Surrogate-model predictions

[surrogate r2SCAN+rVV10] film of Al(111) on Ca(110): work per unit area to separate the interface into two free surfaces = 1.42 J/m²
[surrogate r2SCAN+rVV10] CuZn(110) deposited on SrSnO₃(001) (remark: this method failed a lab check: a work of adhesion's change between two substrates): reversible work per unit area to separate the interface into two free surfaces = 1.31 J/m²
[surrogate r2SCAN+rVV10] P63/mmc PtSb(10-10) on P-4m2 AlInP2(001) [zincblende (100)] (remark: this method failed a lab check: work of separation): work per unit area to separate the interface into two free surfaces = 1.27 J/m²
[surrogate r2SCAN+rVV10] film of V₃B₂(110) on CoSi(111): work per unit area to separate the interface into two free surfaces = 5.03 J/m²
[surrogate r2SCAN+rVV10] Bi(0001) on V2C(111) (ζ-Fe2N structure) (remark: this method has passed no lab check, and failed one on pairs that react): reversible work per unit area to separate the interface into two free surfaces = 1.68 J/m²
[surrogate r2SCAN+rVV10] film of CuAlS₂(110) on AlNbO₄(110): work per unit area to separate the interface into two free surfaces = 1.15 J/m²
[surrogate r2SCAN+rVV10] Fm-3m RbF(100) on F-43m GaP(110): work per unit area to separate the interface into two free surfaces = 0.23 J/m²
[surrogate r2SCAN+rVV10] P-3m1 TiTe2(0001) on Pnma TlAgTe(001) (remark: this method failed a lab check: work of separation): work per unit area to separate the interface into two free surfaces = 0.27 J/m²
[surrogate r2SCAN+rVV10] Fm-3m K2O(111) on Cmce P(010): work per unit area to separate the interface into two free surfaces = 0.35 J/m²
[surrogate r2SCAN+rVV10] film of LuRh₂(111) on K₃Bi(0001) (remark: this method failed a lab check: work of separation): work per unit area to separate the interface into two free surfaces = 1.14 J/m²
[surrogate r2SCAN+rVV10] I4/mmm NbGa3(112) on Fm-3m LuS(100): work per unit area to separate the interface into two free surfaces = 2.05 J/m²
[surrogate r2SCAN+rVV10] film of NiSb(101̄0) on RbLaO₂(101̄4) (remark: this method failed a lab check: work of separation): work per unit area to separate the interface into two free surfaces = 0.66 J/m²
[surrogate r2SCAN+rVV10] film of PbS(110) on Ba₂PbO₄(001): work per unit area to separate the interface into two free surfaces = 0.6 J/m²
[surrogate r2SCAN+rVV10] Al(001) deposited on TiO2-terminated BaTiO₃(001) (remark: this method failed a lab check: a work of adhesion's change between two substrates): reversible work per unit area to separate the interface into two free surfaces = 1.43 J/m²
[surrogate r2SCAN+rVV10] P6/mmm YB2(11-20) on P42/mnm TiO2(101) (remark: this method failed a lab check: work of separation): work per unit area to separate the interface into two free surfaces = 1.45 J/m²
[surrogate r2SCAN+rVV10] film of Rh(100) on RuP₂(101) (remark: this method failed a lab check: work of separation): work per unit area to separate the interface into two free surfaces = 4.18 J/m²
[surrogate r2SCAN+rVV10] Mg(0001) deposited on β-gallia-structured Ga₂O₃(010) (remark: this method failed a lab check: a work of adhesion's change between two substrates): reversible work per unit area to separate the interface into two free surfaces = 2.5 J/m²
[surrogate r2SCAN+rVV10] film of MnPd(001) on HfN(100): work per unit area to separate the interface into two free surfaces = 2.73 J/m²
[surrogate r2SCAN+rVV10] film of Ru(0001) on RuSb₂(101) (remark: this method failed a lab check: work of separation): work per unit area to separate the interface into two free surfaces = 2.97 J/m²
[surrogate r2SCAN+rVV10] P4/mmm TaRu(101) on P42/mnm MgTa2O6(100) (remark: this method failed a lab check: work of separation): work per unit area to separate the interface into two free surfaces = 2.69 J/m²
[surrogate r2SCAN+rVV10] film of ZrW₂(111) on Gd₂BiO₂(001): work per unit area to separate the interface into two free surfaces = 3.29 J/m²
[surrogate r2SCAN+rVV10] film of Ni₂B(101) on Hf₅Ge₃(101̄1): work per unit area to separate the interface into two free surfaces = 4.28 J/m²
[surrogate r2SCAN+rVV10] Fm-3m BaF2(111) on P-3m1 MgBe2N2(0001): work per unit area to separate the interface into two free surfaces = 0.56 J/m²
[surrogate r2SCAN+rVV10] Fd-3m ZrMo2(111) on I4/mcm TiSb2(112): work per unit area to separate the interface into two free surfaces = 3.98 J/m²
[surrogate r2SCAN+rVV10] film of NbSb₂(201̄) on NaO(101̄0) (remark: this method failed a lab check: work of separation): work per unit area to separate the interface into two free surfaces = 0.99 J/m²
[surrogate r2SCAN+rVV10] R-3m PdCoO2(01-12) on Fd-3m ZnGa2O4(100) (remark: this method failed a lab check: work of separation): work per unit area to separate the interface into two free surfaces = 2.09 J/m²
[surrogate r2SCAN+rVV10] Ni(001) deposited on Li₃PO₄(110) (remark: this method failed a lab check: a work of adhesion's change between two substrates): reversible work per unit area to separate the interface into two free surfaces = 0.72 J/m²
[surrogate r2SCAN+rVV10] film of cubic TaN(100) on Ag₂SiS₃(001) (remark: this method failed a lab check: work of separation): work per unit area to separate the interface into two free surfaces = 0.81 J/m²
[surrogate r2SCAN+rVV10] film of FeRh(110) on Au(111): work per unit area to separate the interface into two free surfaces = 3.01 J/m²
[surrogate r2SCAN+rVV10] film of KMnF₃(100) on SnSe(010) (Cmcm): work per unit area to separate the interface into two free surfaces = 0.67 J/m²
[surrogate r2SCAN+rVV10] Cmcm Pd3Te2(010) on Pm-3m ScRh3(111): work per unit area to separate the interface into two free surfaces = 2.77 J/m²
[surrogate r2SCAN+rVV10] I4/mmm Gd2BiO2(103) on P-3m1 Ag2BaS2(0001) (remark: this method failed a lab check: work of separation): work per unit area to separate the interface into two free surfaces = 0.84 J/m²